ML-r2SCAN meta-GGA gives Hf₃O₄ (space group P6₃/m, No. 176) an Im(ε) at 633 nm of 9.1.
ML-r2SCAN meta-GGA gives Mg9Si5 (space group R-3c) an Im(ε) at 633 nm of 34.5.
ML-r2SCAN meta-GGA gives TiPt2Zr (space group P4/mmm) an Im(ε) at 633 nm of 19.5.
ML-r2SCAN meta-GGA predicts that Y2Cu2Zn (space group Immm) has an Im(ε) at 633 nm of 12.2.
ML-r2SCAN meta-GGA gives Zr3CoSn6 (space group R-3) an Im(ε) at 633 nm of 24.6.
ML-r2SCAN meta-GGA predicts that Al₃WHf₂ (space group R3̄m, No. 166) has an Im(ε) at 633 nm of 19.9.
ML-r2SCAN meta-GGA gives VSr₂Ti₃ (space group P4/mmm, No. 123) an Im(ε) at 633 nm of 16.8.
ML-r2SCAN meta-GGA predicts that InTi₁₁Ca (space group C2/m, No. 12) has an Im(ε) at 633 nm of 22.1.
ML-r2SCAN meta-GGA gives CrMnGe₄Zn₂ (space group P4/mmm, No. 123) an Im(ε) at 633 nm of 27.9.
ML-r2SCAN meta-GGA predicts that Mn3GaC (space group Pm-3m) has an Im(ε) at 633 nm of 19.0.
ML-r2SCAN+rVV10 gives ReBi2 (space group C2/m) an Im(ε) at 633 nm of 22.3.
ML-r2SCAN meta-GGA predicts that Sc₂Y₂Si₂C (space group I4/mmm, No. 139) has an Im(ε) at 633 nm of 18.3.
ML-r2SCAN meta-GGA gives RhMg₂Ba (space group Cmcm, No. 63) an Im(ε) at 633 nm of 14.5.
ML-r2SCAN meta-GGA predicts that Ca3Ni6Zn5 (space group Immm) has an Im(ε) at 633 nm of 16.2.
ML-r2SCAN+rVV10 predicts that Sn₃CdSrBa (space group P3̄m1, No. 164) has an Im(ε) at 633 nm of 21.6.
ML-r2SCAN meta-GGA gives Hf₆Ag₂Mg (space group Immm, No. 71) an Im(ε) at 633 nm of 22.8.
ML-r2SCAN meta-GGA gives RhPd₄InAl₃Sr₂ (space group P6̄m2, No. 187) an Im(ε) at 633 nm of 11.1.
ML-r2SCAN meta-GGA predicts that Au₃IrHf₂ (space group P4mm, No. 99) has an Im(ε) at 633 nm of 13.1.
ML-r2SCAN meta-GGA predicts that Ca₆P₂N (space group C2/m, No. 12) has an Im(ε) at 633 nm of 3.9.
ML-r2SCAN meta-GGA gives Sn₂Al₃CuTa₃ (space group P2₁/m, No. 11) an Im(ε) at 633 nm of 22.6.
ML-r2SCAN meta-GGA predicts that InMg₄Hf (space group F4̄3m, No. 216) has an Im(ε) at 633 nm of 30.8.
ML-r2SCAN meta-GGA predicts that Sn₄ZnPt₃Rb₂ (space group P4̄m2, No. 115) has an Im(ε) at 633 nm of 14.2.
ML-r2SCAN+U predicts that Al₂MnBO₈ (space group Cmmm, No. 65) has an Im(ε) at 633 nm of 1.4.
ML-r2SCAN meta-GGA predicts that Sn₅Cu₃Co₉Sc₂Mg₆ (space group I4̄3m, No. 217) has an Im(ε) at 633 nm of 19.4.